crystalline Co3W on amorphous ZrO2 | ML-r2SCAN (remark: a learned potential made the glass; this method failed a lab check) | effective workfunction Φ_eff: 4.22 eV
BeSn on amorphous SiO2 | ML-r2SCAN (remark: a learned potential made the glass; this method failed a lab check) | effective workfunction Φ_eff: 4.07 eV
Pt3Be/HfO2 interface | ML-r2SCAN (remark: a learned potential made the glass; this method failed a lab check) | effective workfunction Φ_eff: 4.86 eV
crystalline TaHfN2/HfSiO4 interface | ML-r2SCAN (remark: a learned potential made the glass; this method failed a lab check) | effective workfunction Φ_eff: 4.68 eV